{"formula": "monolayer SnSe on Co(10-10)", "xc": "ML-r2SCAN+rVV10", "unrelaxed work of adhesion [J/m²]": 2.59}
{"formula": "Nb2CS2/WSi2N4 monolayer", "xc": "ML-r2SCAN+rVV10", "unrelaxed work of adhesion [J/m²]": 0.34}
{"formula": "Bi(01-12)/PbI2 monolayer", "xc": "ML-r2SCAN+rVV10", "unrelaxed work of adhesion [J/m²]": 0.22}
{"formula": "monolayer GeS on Cu(110)", "xc": "ML-r2SCAN+rVV10", "unrelaxed work of adhesion [J/m²]": 1.72}
{"formula": "CuZn(110)/SnO monolayer", "xc": "ML-r2SCAN+rVV10", "unrelaxed work of adhesion [J/m²]": 0.91}
{"formula": "AuIn2(111)/BiOBr monolayer", "xc": "ML-r2SCAN+rVV10", "unrelaxed work of adhesion [J/m²]": 0.28}
{"formula": "Sn(101)/WSi2N4 monolayer", "xc": "ML-r2SCAN+rVV10", "unrelaxed work of adhesion [J/m²]": 0.29}
{"formula": "Zn(10-10)/SnO monolayer", "xc": "ML-r2SCAN+rVV10", "unrelaxed work of adhesion [J/m²]": 0.36}
{"formula": "Pt3Sn(111)/PtTe2 monolayer", "xc": "ML-r2SCAN+rVV10", "unrelaxed work of adhesion [J/m²]": 1.41}
{"formula": "Pd(110)/PtSe2 monolayer", "xc": "ML-r2SCAN+rVV10", "unrelaxed work of adhesion [J/m²]": 1.77}
{"formula": "monolayer HfS2 on In(001)", "xc": "ML-r2SCAN+rVV10", "unrelaxed work of adhesion [J/m²]": 0.45}
{"formula": "TiS2/SnS2 monolayer", "xc": "ML-r2SCAN+rVV10", "unrelaxed work of adhesion [J/m²]": 0.23}